# Surrogate-model predictions for real and hypothetical materials

At the ML-r2SCAN+rVV10 level, Cs9Na2LiNpCd6Cl27 (Imm2) shows a distance to the next valence band of its spin of 0.19 eV.
At the ML-r2SCAN+rVV10 level, NiGeTe3 (P21/m) shows a states at Fermi level of 0.41 per eV per atom.
At the ML-r2SCAN level, Sr6Ag5 (Immm) shows a Debye temperature of 163 K.
According to ML-r2SCAN, Ti4P3 (I-43d) has a resistivity times mean free path of 15 ×10⁻¹⁶ Ω m².
At the ML-r2SCAN level, Rb2TiSi3O9 (P63/m) shows an elastic constant (C11) of 146 GPa.
According to ML-r2SCAN, Zr6C5 (C2/m) has a mean sound speed of 5.3 km/s.
According to ML-r2SCAN + spin-orbit coupling, Cd2Hf3O8 (R-3m) has a valence spin splitting of 0.0 meV.
According to ML-r2SCAN, LaH2 (Fm-3m) has a colour CIELAB (L*) of 58.
According to ML-r2SCAN+rVV10, ABBF (R3) has a universal anisotropy index of 3.
According to ML-r2SCAN, Ti4PdZnMg10 (Pmmm) has a cohesive energy of 2.7 eV/atom.
According to ML-r2SCAN, Zn6IrCu (P4/mmm) has a predicted band gap with spin-orbit coupling of 0.0 eV.
According to ML-r2SCAN, Mg5AlSb (P4/mmm) has a Debye temperature of 320 K.
According to ML-r2SCAN, V2TeO6 (Pnnm) (T = 300 K) has a tunnelling percent of conductivity of 4.
At the ML-r2SCAN level, Sc3Ag2Au (P4/mmm) shows a lowest plasmon of 11 eV.
According to ML-r2SCAN, barium antimonate (P-31m) (T = 300 K) has a lattice thermal conductivity (c) of 4 W/(m K).
According to ML-r2SCAN with HSE06 band edges, O on Zn's site in CdZn2O3 (Cc) (in the growth that favours it most) (remark: further charges may be stable) has a formation energy with Fermi level at valence band top (charge -1) of 5.6 eV.